Estimates from a network trained on simulations for materials that may not exist (not simulated directly):

[ML-r²SCAN+rVV10] Ca5BaTe6 (C2/m): vibrational free energy (100 K) = 14 meV/atom
[ML-r2SCAN meta-GGA] CdCuGe2As4 (I4mm): vibrational free energy (100 K) = 23 meV/atom
[ML-r2SCAN meta-GGA] Na2PdO2 (P-3m1): vibrational free energy (100 K) = 50 meV/atom
[ML-r²SCAN+U] LuBiNi2S6 (R3): vibrational free energy (100 K) = 33 meV/atom
[ML-r2SCAN meta-GGA] LuOs2B2 (Fddd): vibrational free energy (100 K) = 53 meV/atom
[ML-r²SCAN+rVV10] LiIn3As2Se2 (P-4m2): vibrational free energy (100 K) = 24 meV/atom
[ML-r²SCAN+rVV10] Ag4SrI6 (Pbam): vibrational free energy (100 K) = -1 meV/atom
[ML-r²SCAN+U] HgMoF6 (R-3): vibrational free energy (100 K) = 39 meV/atom
[ML-r²SCAN+rVV10] RbLiI2 (Cmcm): vibrational free energy (100 K) = 9 meV/atom
[ML-r²SCAN+rVV10] GeTeS (Immm): vibrational free energy (100 K) = 23 meV/atom
[ML-r2SCAN meta-GGA] Al7Ga4As2P9 (R-3m): vibrational free energy (100 K) = 47 meV/atom
[ML-r²SCAN+rVV10] K3RbCd2Cl8 (I4/mcm): vibrational free energy (100 K) = 14 meV/atom
[ML-r2SCAN meta-GGA] YZr2F11 (Ibam): vibrational free energy (100 K) = 50 meV/atom
[ML-r²SCAN+U] Pd3SnO8 (P21/c): vibrational free energy (100 K) = 75 meV/atom
[ML-r²SCAN+rVV10] TcSbS4 (C2/m): vibrational free energy (100 K) = 41 meV/atom
[ML-r²SCAN+rVV10] Na2LiCu2Cl7 (P63): vibrational free energy (100 K) = 26 meV/atom
[ML-r2SCAN meta-GGA] MgIn2SiN4 (P21/c): vibrational free energy (100 K) = 78 meV/atom
[ML-r²SCAN+U] ZnMn6O7 (R3): vibrational free energy (100 K) = 51 meV/atom
[ML-r²SCAN+rVV10] Ba2HOS (P3m1): vibrational free energy (100 K) = 56 meV/atom
[ML-r2SCAN meta-GGA] Gd2OSe2 (Pnma): vibrational free energy (100 K) = 28 meV/atom
[ML-r2SCAN meta-GGA] ZnSbF7 (Imma): vibrational free energy (100 K) = 50 meV/atom
[ML-r2SCAN meta-GGA] CaMo4Al8 (I4/mmm): vibrational free energy (100 K) = 44 meV/atom
[ML-r2SCAN meta-GGA] Ca8Mn4H3N7 (P21/m): vibrational free energy (100 K) = 65 meV/atom
[ML-r2SCAN meta-GGA] Ba2Ca17P11ClO46 (R3): vibrational free energy (100 K) = 79 meV/atom